Estimated by a model fitted to DFT

{"formula": "tetragonal Nb3Si2(100) grown on monoclinic tantalum triselenide (10-2)", "xc": "surrogate r2SCAN+rVV10", "work of separation [J/m²]": 2.6}
{"formula": "calcium(001) deposited on MoN-terminated δ-MoN-structured molybdenum mononitride (11−20)", "xc": "surrogate r2SCAN+rVV10", "remark": "this method has passed no lab check, and failed one on pairs that react", "work of separation [J/m²]": 2.1}
{"formula": "C49 zirconium disilicide (001) grown on cubic cesium bromide (110)", "xc": "surrogate r2SCAN+rVV10", "remark": "this method failed a lab check: work of separation", "work of separation [J/m²]": 0.5}
{"formula": "cubic cobalt aluminide (110) grown on bcc chromium(100)", "xc": "surrogate r2SCAN+rVV10", "work of separation [J/m²]": 3.6}
{"formula": "hexagonal beryllium(10-11) grown on cubic cobalt aluminide (110)", "xc": "surrogate r2SCAN+rVV10", "work of separation [J/m²]": 4}
{"formula": "D022 NbGa3(001) grown on orthorhombic zinc germanium nitride (100)", "xc": "surrogate r2SCAN+rVV10", "remark": "this method failed a lab check: work of separation", "work of separation [J/m²]": 2.2}
{"formula": "rhombohedral sodium yttrium sulfide (10-14) grown on orthorhombic silver sulfate (011)", "xc": "surrogate r2SCAN+rVV10", "work of separation [J/m²]": 1}
{"formula": "CsCl-type TmTl(111) grown on cubic vanadium nitride (100)", "xc": "surrogate r2SCAN+rVV10", "work of separation [J/m²]": 1.8}
{"formula": "antifluorite dirhodium phosphide (100) grown on trigonal CaMg2Sb2(0001)", "xc": "surrogate r2SCAN+rVV10", "remark": "this method failed a lab check: work of separation", "work of separation [J/m²]": 2.4}
{"formula": "hexagonal Sc5Ge3(0001) grown on cubic CoGa(110)", "xc": "surrogate r2SCAN+rVV10", "work of separation [J/m²]": 2.5}
{"formula": "tetragonal CoGa3(001) grown on cubic germanium(100)", "xc": "surrogate r2SCAN+rVV10", "remark": "this method failed a lab check: work of separation", "work of separation [J/m²]": 2.1}
{"formula": "cubic LuRh2(110) grown on hafnium oxide (010) [Pbca]", "xc": "surrogate r2SCAN+rVV10", "remark": "this method failed a lab check: work of separation", "work of separation [J/m²]": 2}
{"formula": "vanadium(110) deposited on Fe2P-structured palladium silicide (10−11)", "xc": "surrogate r2SCAN+rVV10", "remark": "this method has passed no lab check, and failed one on pairs that react", "work of separation [J/m²]": 3.9}
{"formula": "orthorhombic ruthenium diarsenide (010) grown on trigonal MgO2H2(0001)", "xc": "surrogate r2SCAN+rVV10", "work of separation [J/m²]": 0.3}
{"formula": "potassium(110) deposited on hafnium oxide (001) (tetragonal zirconia type)", "xc": "surrogate r2SCAN+rVV10", "remark": "this method failed a lab check: a work of adhesion's change between two substrates", "work of separation [J/m²]": 0.8}
{"formula": "tetragonal copper indium diselenide (110) grown on rhombohedral NaInSe2(01-12)", "xc": "surrogate r2SCAN+rVV10", "work of separation [J/m²]": 0.4}